# ML estimates for materials that may not exist (not first-principles results)

With ML-DFT (r2SCAN), we obtain for the La₄YHo(110) surface [F4̄3m] an electron work function of 2.99 eV.
Calculations on the Be₂Mg₃Pm₃CN(101̄4) surface [P3̄m1] with ML-DFT (r2SCAN) yield an electron work function of 3.11 eV.
With ML-r²SCAN+rVV10, we obtain for the (001) surface of InGaMnGe2Te [Pmma] an electron work function of 4.46 eV.
With ML-DFT (r2SCAN), we obtain for the IrIn₅Mg₄(102̄) surface [P1̄] an electron work function of 3.83 eV.
With ML-DFT (r2SCAN), we obtain for the (001) surface of ZrPtAu2 [Pmmn] an electron work function of 4.74 eV.
Calculations on the Zn₂W₃N(211) surface [P4₁32] with ML-DFT (r2SCAN) yield an electron work function of 4.35 eV.
With ML-DFT (r2SCAN), we obtain for the Fe₄PaY(100) surface [F4̄3m] an electron work function of 3.36 eV.
With ML-DFT (PBEsol), we obtain for the CuZrP₂(001) surface [P4/nmm] an electron work function of 5.15 eV.